Machine-learning estimates, not calculations

surrogate HSE06 gives a complex of iron on the silicon site and the oxygen interstitial in β-Si3N4 (remark: shallow levels aren't counted) a transition level above valence band (+1/0) of 0.07 eV. ML-estimated HSE06 predicts that a complex of beryllium on the indium site and titanium on the indium site in ZB InP (remark: shallow levels aren't counted) has a transition level above valence band (0/-1) of 1.28 eV. estimated HSE06 predicts that a complex of sulfur on the oxygen site and titanium on the aluminum site in sapphire (Al2O3) (remark: shallow levels aren't counted) has a transition level above valence band (+1/0) of 4.16 eV. ML-estimated HSE06 gives a complex of germanium on the tungsten site and niobium on the tungsten site in 2H-WSe2 (space group P6_3/mmc, No. 194) (remark: shallow levels aren't counted) a transition level above valence band (0/-1) of 0.05 eV. surrogate HSE06 gives As on Ga's site next to a vacancy of Ga in zinc-blende GaAs (space group F-43m) (remark: shallow levels aren't counted) a transition level above valence band (-1/-2) of 1.19 eV. ML-HSE06 gives a complex of calcium on the gallium site and the vanadium interstitial in β-Ga2O3 (space group C2/m, No. 12) (remark: shallow levels aren't counted) a transition level above valence band (+2/+1) of 2.36 eV. ML-estimated HSE06 gives a complex of iron on the aluminum site and magnesium on the aluminum site in wurtzite AlN (space group P6_3mc, No. 186) (remark: shallow levels aren't counted) a transition level above valence band (-1/-2) of 3.98 eV. surrogate HSE06 gives Al on B's site next to Sc on B's site in h-BN (space group P63/mmc) (remark: shallow levels aren't counted) a transition level above valence band (+1/0) of 0.65 eV. ML-HSE06 gives a complex of the chromium interstitial and the manganese interstitial in wurtzite GaN (remark: shallow levels aren't counted) a transition level above valence band (+3/+2) of 1.03 eV. ML-estimated HSE06 gives a complex of boron on the zirconium site and nitrogen on the oxygen site in ordered Hf0.5Zr0.5O2 (space group Pc, No. 7) (ordered mixed crystal) (remark: shallow levels aren't counted) a transition level above valence band (+4/+3) of 1.45 eV. estimated HSE06 predicts that Li on In's site next to a vacancy of In in CuAu-I ordered InGaAs2 (space group P-4m2) (an ordered alloy) (remark: shallow levels aren't counted) has a transition level above valence band (-1/-2) of 0.47 eV. ML-estimated HSE06 gives a complex of tungsten on the gallium site and zinc on the gallium site in zinc-blende GaP (remark: shallow levels aren't counted) a transition level above valence band (+1/0) of 0.89 eV. estimated HSE06 gives a complex of carbon on the zirconium site and sodium on the zirconium site in monoclinic ZrO2 (space group P2_1/c, No. 14) (remark: shallow levels aren't counted) a transition level above valence band (0/-1) of 0.91 eV. surrogate HSE06 predicts that Sn on Ge's site next to interstitial H in α-quartz GeO2 (space group P3121) (remark: shallow levels aren't counted) has a transition level above valence band (+1/-1) of 4.38 eV. ML-estimated HSE06 predicts that a complex of lithium on the magnesium site and the chlorine interstitial in rock-salt MgO (remark: shallow levels aren't counted) has a transition level above valence band (-1/-2) of 4.84 eV. ML-HSE06 predicts that a complex of cadmium on the gallium site and phosphorus on the zinc site in ZnGaInO4 (space group P2/m, No. 10) (ordered mixed crystal) (remark: shallow levels aren't counted) has a transition level above valence band (+2/0) of 2.62 eV. ML-estimated HSE06 predicts that Sc on Hf's site next to W on Hf's site in HfO2 (space group Pca21) (remark: shallow levels aren't counted) has a transition level above valence band (+1/0) of 3.18 eV. ML-predicted HSE06 gives a vacancy of Zn next to interstitial Cr in zinc-blende ZnS (space group F-43m) (remark: shallow levels aren't counted) a transition level above valence band (0/-1) of 2.21 eV. ML-HSE06 predicts that a complex of a vacancy on the tin sublattice and the copper interstitial in rutile SnO2 (space group P4_2/mnm, No. 136) (remark: shallow levels aren't counted) has a transition level above valence band (+1/-1) of 1.31 eV. ML-HSE06 gives a complex of arsenic on the fluorine site and carbon on the fluorine site in α-CaF2 (remark: shallow levels aren't counted) a transition level above valence band (+7/+5) of 1.49 eV. surrogate HSE06 predicts that a complex of the hydrogen interstitial and the sodium interstitial in quartz (SiO2) (space group P3_221, No. 154) (remark: shallow levels aren't counted) has a transition level above valence band (+2/0) of 3.68 eV. estimated HSE06 gives a complex of carbon on the indium site and nitrogen on the oxygen site in cubic In2O3 (remark: shallow levels aren't counted) a transition level above valence band (+3/+2) of 1.71 eV. ML-predicted HSE06 gives Sb on Ge's site next to interstitial K in diamond-cubic Ge (space group Fd-3m) (remark: shallow levels aren't counted) a transition level above valence band (+2/0) of 0.66 eV. estimated HSE06 gives a complex of chlorine on the oxygen site and magnesium on the lanthanum site in hexagonal La2O3 (remark: shallow levels aren't counted) a transition level above valence band (0/-1) of 5.14 eV. estimated HSE06 gives a complex of silver on the silicon site and scandium on the silicon site in 4H-SiC (remark: shallow levels aren't counted) a transition level above valence band (-3/-4) of 2.92 eV. surrogate HSE06 predicts that a complex of a substitutional boron atom and a substitutional gallium atom in cubic diamond (C) (remark: shallow levels aren't counted) has a transition level above valence band (0/-1) of 2.08 eV. ML-predicted HSE06 gives a complex of the cobalt interstitial and the copper interstitial in cubic Y2O3 (space group Ia-3, No. 206) (remark: shallow levels aren't counted) a transition level above valence band (-1/-2) of 5.42 eV. estimated HSE06 gives a complex of the vanadium interstitial and the vanadium interstitial in Si-I (remark: shallow levels aren't counted) a transition level above valence band (+2/+1) of 0.42 eV. surrogate HSE06 gives a complex of potassium on the strontium site and scandium on the titanium site in tetragonal TiSrO3 (space group I4/mcm, No. 140) (remark: shallow levels aren't counted) a transition level above valence band (-1/-2) of 0.51 eV. ML-estimated HSE06 gives a complex of gallium on the silicon site and the beryllium interstitial in zinc-blende Si0.5Ge0.5 (ordered mixed crystal) (remark: shallow levels aren't counted) a transition level above valence band (+1/-1) of 0.77 eV. estimated HSE06 gives a complex of niobium on the aluminum site and the chromium interstitial in rhombohedral AlLaO3 (remark: shallow levels aren't counted) a transition level above valence band (+5/+4) of 1.37 eV. ML-predicted HSE06 predicts that a complex of sodium on the hafnium site and phosphorus on the silicon site in HfSiO4 (space group I4_1/amd, No. 141) (remark: shallow levels aren't counted) has a transition level above valence band (+2/+1) of 0.03 eV.